Formula & Space group & Case & Functional & Remark & Result \\
\hline
Li3CaI4Br & Pbam & - & ML-r2SCAN meta-GGA & - & hole eff. mass 1.44 m0 \\
Hf$_5$Si$_3$ (0001) (P6$_3$/mcm) grown on MgSnN$_2$ (100) (Pna2$_1$) & - & - & ML-r²SCAN+rVV10 & this method failed a lab check & work of separation W$_{sep}$ 3.72 J m-2 \\
Ru (11$\bar{2}$0)–1L HfS$_2$ interface & - & - & ML-r²SCAN+rVV10 & - & rigid work of separation 2.78 J m-2 \\
CuBSe$_2$ & Pna2$_1$, no. 33 & As in an interstitial position, in the growth environment that most promotes this defect & ML-r²SCAN with HSE06 band edges & further charges may be stable & defect formation energy at mid-gap 3.70 eV \\
Ir$_2$Si contact on GaN (10$\bar{1}$0) & - & - & ML-r2SCAN meta-GGA & - & interfacial energy σ 1.36 J m-2 \\
Ba$_5$Zn$_5$Te$_2$Se$_3$O$_5$ & Cmcm, no. 63 & - & ML-r²SCAN+rVV10 & - & hole eff. mass 0.76 m0 \\
Mo$_4$Zn$_5$Ga$_5$ & Cmmm, no. 65 & - & ML-r2SCAN meta-GGA & - & Drude plasma energy ħΩ_p 3.28 eV \\
film of BeO (11$\bar{2}$0) (P6$_3$mc) on SnNb$_2$O$_6$ (001) (C2/c) & - & - & ML-r²SCAN+rVV10 with HSE06 band edges & - & VBM of BeO relative to SnNb$_2$O$_6$ -1.88 eV \\
Rb$_2$ZrIBr$_5$ & I4mm, no. 107 & - & ML-HSE06+D3 & - & formation enthalpy -1.72 eV atom⁻¹ \\
TiMnFeSb (2 1 0) & F$\bar{4}$3m, no. 216 & - & ML-r2SCAN meta-GGA & - & workfunction 3.85 eV \\
Al$_6$H$_{22}$C$_{21}$N$_{22}$ & P$\bar{3}$m1, no. 164 & - & ML-r2SCAN meta-GGA & - & bulk modulus B$_0$ 25.1 GPa \\
platinum dioxide & P4$_2$/mnm, no. 136 & - & ML-r²SCANh & - & total (electronic + ionic) dielectric constant 12.2 \\
Ca$_3$SeBi$_2$ & P4/mmm, no. 123 & - & ML-r²SCAN+rVV10 & - & formation enthalpy -1.31 eV atom⁻¹ \\
Lu5Mo3N2 & R-3m & - & ML-r²SCAN, quasi-harmonic to first order & - & α$_V$/3 at 300 K (r2SCAN) 7.5 ppm/°C \\
LiBa$_2$ReN$_4$ (0 0 1) & P2$_1$/m, no. 11 & from the bulk band edges & ML-r2SCAN meta-GGA & - & ionization energy 2.83 eV \\
Ga$_{21}$Sn$_{12}$Ge$_{32}$Te$_{35}$ glass (at.%) & - & - & ML-r²SCAN+rVV10 & a learned potential made the glass & formation energy E$_f$ -0.05 eV atom⁻¹ \\
AgGaS2 & I-42d & Ga vacancy, in the growth that favours it most & ML-r²SCAN with HSE06 band edges & further charges may be stable & defect formation energy at mid-gap 2.11 eV \\
RbTlCl$_2$ (10$\bar{1}$4) & R$\bar{3}$m, no. 166 & - & ML-r2SCAN meta-GGA & - & ionization energy 5.71 eV \\
Ga$_2$Al$_2$SnO$_8$ & P2$_1$, no. 4 & - & ML-r2SCAN meta-GGA & - & elastic shear modulus 85 GPa \\
ZnO–In$_2$O$_3$–SnO$_2$ glass (87.4 mol% ZnO, 9.3 mol% In$_2$O$_3$, 3.3 mol% SnO$_2$) & - & - & ML-r2SCAN meta-GGA & a learned potential made the glass & static k value 13.3 \\
Tl$_6$IrC$_{12}$ & R$\bar{3}$, no. 148 & - & ML-HSE06 hybrid DFT & - & predicted E$_{gap}$ 0.00 eV \\
Ca2Cu3Zn8Mg6 & P-1 & (111) surface & ML-r2SCAN meta-GGA & - & surface energy σ 0.99 J m-2 \\
SmCrC$_2$ & P2$_1$/c, no. 14 & - & ML-HSE06 hybrid DFT & 4f levels left out & predicted E$_{gap}$ 0.00 eV \\
Ag3Sn on InP(110) & - & - & ML-r²SCAN with HSE06 band edges & this method failed a lab check & n-type barrier height 0.45 eV \\
ordered InSe$_{0.5}$S$_{0.5}$ & P3m1, no. 156 & S self-interstitial & ML-HSE06 hybrid DFT & further charges may be stable & charge-state transition level (+/0) referenced to the VBM 0.17 eV \\
film of MnO$_2$ (100) (P4$_2$/mnm) on RbAu (110) (Pm$\bar{3}$m) & - & - & ML-r²SCAN+rVV10 with HSE06 band edges & - & VBM of MnO$_2$ relative to RbAu -1.78 eV \\
(Al$_2$O$_3$)$_{0.858}$(ZrO$_2$)$_{0.113}$(Nb$_2$O$_5$)$_{0.028}$ glass & - & - & ML-r²SCAN+rVV10 & a learned potential made the glass & formation energy E$_f$ -3.24 eV atom⁻¹ \\
BAsO$_3$Se & R3, no. 146 & - & ML-r2SCAN meta-GGA & - & high-frequency relative permittivity 3.56 \\
Ta$_5$Sb$_4$ contact on Si (001), with In segregated at the interface & - & - & ML-r²SCAN with HSE06 band edges & this method failed a lab check & n-type barrier height 0.52 eV \\
La$_3$PrSn$_4$O$_{14}$ & R$\bar{3}$m, no. 166 & - & ML-r2SCAN meta-GGA & - & electron effective mass 0.38 m0 \\
PuZn$_2$ & P3m1, no. 156 & - & ML-r2SCAN meta-GGA & - & predicted E$_{gap}$ 0.00 eV \\
Mg2RhAu4 & I4/mmm & - & ML-r2SCAN meta-GGA & - & formation enthalpy -0.39 eV atom⁻¹ \\